Output of a DFT surrogate for materials that may not exist (not simulated directly)

When a-Si0.93Mg0.07O1.93 is calculated with an ML model of a learned potential, the mass density ρ_m is 2.21 g/cc.
We ran an ML model of a learned potential on a-Te0.66As0.17Ge0.17 and found that its mass density ρ_m is 5.30 g/cc.
We ran an ML model of a learned potential on a-Si0.72Sr0.15Al0.13O1.78 and found that its mass density ρ_m is 2.63 g/cc.
We ran an ML model of a learned potential on a-Si0.53Al0.36Ta0.11O1.88 and found that its mass density ρ_m is 2.95 g/cc.